Machine-learning estimates for known or invented materials (not simulated directly)

compound, symmetry, system, theory, remark, result
HgTeO₄, I4̄, -, ML-r2SCAN, -, B0 19.8 GPa
Hf₈Ti₄P₉N₃, P6₃/mmc, -, ML-r2SCAN, -, modulus of rigidity 107 GPa
cubic Fe(100) on top of cubic C(100), -, -, ML-r2SCAN+rVV10 with HSE06 band edges, this method failed a lab check, Schottky barrier height for electrons 4.25 eV
V₂PtZn, P4/mmm, -, ML-r2SCAN, -, plasma energy ħω_p 4.15 eV
film of Fe₃Si on Ga₂AsSb(110), -, -, ML-r2SCAN with HSE06 band edges, this method failed a lab check, Schottky barrier height for electrons 0.02 eV
CsCrMoBr₈, Fmm2, -, ML-r2SCAN+U+rVV10, -, hole effective mass 3.9 m0
BaGeP₂, I4̄2d, -, ML-HSE06+D3, -, predicted VBM–CBM gap 1.15 eV
"silicon tantalum aluminum oxynitride glass (Ta/(Si+Ta+Al) = 0.34, Al/(Si+Ta+Al) = 0.14, N/(N+O) = 0.2)", -, -, an ML model of a learned potential, -, mass per unit volume 4.31 g/cm3
Sr2Mg2Ta2O9, P-1, -, ML-r2SCAN, -, ε(0) 15.1
Co in hcp Co at 550 K, -, -, ML-r2SCAN, -, free energy of grain boundary segregation -0.10 eV
PbAl₂S₄, Cccm, "interstitial Al diffusion, ion charge: 2, path: the easiest", ML-HSE06 on a learned potential's paths, -, diffusion barrier 0.97 eV
Ca, I4/mmm, isolated Ge solute atom, ML-r2SCAN, -, enthalpy of solution from the pure element -1.03 eV
NiV3S6, P3112, -, ML-r2SCAN, -, plasma energy ħω_p 1.10 eV
Y₄Ce₃O₁₂, P1̄, "V_O⁰, under oxygen-rich conditions", ML-HSE06, -, defect formation energy 4.05 eV
film of GdSi on β-Ga₂O₃(001), -, -, ML-r2SCAN with HSE06 band edges, this method failed a lab check; 4f levels left out, Schottky barrier height for electrons -0.11 eV
K₂IrAs, Cmcm, -, ML-r2SCAN+rVV10, without LO-TO splitting, highest-frequency Γ mode without LO–TO splitting 269 cm-1
Rb₃SiS₃ (0 0 1), C2/m, -, ML-r2SCAN, -, surface energy per unit area 0.25 J m⁻²
TaMnGa₄Al₂, P4/mmm, -, ML-r2SCAN, -, plasma energy ħω_p 3.82 eV
Mo₄Si, Pccm, -, ML-r2SCAN, -, B0 258 GPa
orthorhombic PdF₄(100)/monoclinic Nb₂O₅(100) junction, -, -, ML-r2SCAN+rVV10 with HSE06 band edges, -, VBO (PdF₄ − Nb₂O₅) -0.63 eV
Mg₅CaSb₄, Pm, -, ML-r2SCAN, -, "κL (avg., isotopically pure, 300 K, r2SCAN-BTE) 1.11 W/m-K"
Be, Fm3̄m, isolated Zr solute atom, ML-r2SCAN, -, enthalpy of solution from the pure element 1.40 eV
Mo(110)/monolayer PbI₂, -, -, ML-r2SCAN+rVV10 with HSE06 band edges, this method failed a lab check, Schottky barrier height for electrons 1.05 eV
SrMoO₂S₂, P3m1, -, ML-HSE06, -, predicted VBM–CBM gap 2.35 eV
Mo alloyed with Zn (T = 700 K), -, -, ML-r2SCAN, -, free energy of grain boundary segregation -0.54 eV
MoNb₄Si₃ (1 1 1), Cmcm, -, ML-r2SCAN, -, E_vac − EF 4.20 eV
NaMgUN3, C2/c, -, ML-HSE06, -, predicted VBM–CBM gap 2.44 eV
GaP with an amorphous GaN₀.₁₄O₁.₂₉ overlayer, -, -, ML-r2SCAN with hybrid band edges, a learned potential made the glass; this method failed a lab check, conduction band offset (barrier for electrons) -0.56 eV
In₂GaTlSiTe₄, P1, temperature: 300, ML-r2SCAN+rVV10, -, "κL (avg., isotopically pure, 300 K, r2SCAN-BTE) 0.81 W/m-K"
film of Sb₃Ag on amorphous SiO₂, -, -, ML-r2SCAN, a learned potential made the glass; this method failed a lab check, effective metal work function 4.25 eV
Mn₅AlInSi₃, P1̄, -, ML-r2SCAN, -, predicted VBM–CBM gap 0.00 eV
CoSi₂(110)/monolayer ZrS₂, -, -, ML-r2SCAN+rVV10 with HSE06 band edges, this method failed a lab check, Schottky barrier height for electrons 0.43 eV